A fitted model's guesses for possibly hypothetical materials

At the ML-r2SCAN+rVV10 level, In(101) on ThO2(111) (fluorite structure) (remark: this method failed a lab check) shows an ideal work of separation (W<sub>sep</sub>) of 0.57 J/m².
At the ML-r2SCAN+rVV10 level, glassy 38.9In<sub>2</sub>O<sub>3</sub>–33.3SnO<sub>2</sub>–27.8GeO<sub>2</sub> (mol%) (remark: a learned potential made the glass) shows a Young modulus of 105 GPa.
At the ML-r2SCAN level, Sc<sub>3</sub>Pd<sub>2</sub>Ge<sub>4</sub> (space group #142) shows a ΔE<sub>f</sub> of -0.83 eV atom⁻¹.
According to ML-r2SCAN, In4Au5Sn (space group P4/mmm) has an unscreened plasma frequency of 7.63 eV.
According to ML-r2SCAN, the (10-10) surface of V2Zn3Pd4Pt3 (space group P6mm) has a work function Φ of 4.67 eV.
At the ML-r2SCAN+rVV10 with HSE06 band edges level, orthorhombic scandium aluminate (100) contacted by hexagonal praseodymium(0001), lattice match 3 (remark: this method failed a lab check; 4f levels left out) shows an electron barrier height of 1.70 eV.
At the ML-PBEsol+U level, Zr3O (space group Imma) (remark: without LO-TO splitting) shows a highest Γ-point phonon frequency of 440 1/cm.
According to ML-HSE06 + spin-orbit coupling, In<sub>0.3125</sub>Ga<sub>0.6875</sub>As<sub>0.25</sub>Sb<sub>0.75</sub>/In<sub>0.4375</sub>Al<sub>0.5625</sub>As<sub>0.625</sub>Sb<sub>0.375</sub>, coherently strained to (001)-oriented AlP<sub>0.375</sub>Sb<sub>0.625</sub> (remark: this method failed a lab check) has a valence band offset of In<sub>0.3125</sub>Ga<sub>0.6875</sub>As<sub>0.25</sub>Sb<sub>0.75</sub> with respect to In<sub>0.4375</sub>Al<sub>0.5625</sub>As<sub>0.625</sub>Sb<sub>0.375</sub> of 0.56 eV.
At the ML-HSEsol level, LiLaCdCrO<sub>6</sub> (space group #7) shows an estimated energy gap of 2.66 eV.
At the ML-r2SCAN level, the (010) surface plane of Mo<sub>3</sub>B (space group #63) shows a ΔE_O* (r2SCAN) of -2.11 eV.
At the ML-HSE06 level, an antimony dopant on a germanium site in Cu<sub>2</sub>MgGeTe<sub>4</sub> (space group #121) (remark: further charges may be stable) shows a (+/0) level relative to the valence band maximum of 0.50 eV.
At the ML-r2SCAN level, the (121) surface plane of Mg<sub>4</sub>BeTe<sub>5</sub> (space group #82) shows a surface energy σ of 0.40 J/m².